These calculated values have been blurred a little, so none is exact

According to approximate r2SCAN, O_i migration in hexagonal BN (charge state 0) has a migration energy in the (0 0 1) plane of 0.26 eV.
According to approximate r2SCAN, Al_i migration in monoclinic HfO2 (charge state +3) has a migration energy in the (1 0 0) plane of 2.85 eV.
According to approximate HSE06, a vacancy on the oxygen sublattice next to a vacancy on the oxygen sublattice in α-quartz GeO2 (space group P3_121, #152) has a binding energy E_b for V_O^× + V_O^× + e⁻ -> (V_O–V_O)′ (> 0 is attractive) of 0.63 eV.
At the approximate r2SCAN level, As_i migration in zinc blende ZnS (charge state -1) shows an E_m (3D) of 0.19 eV.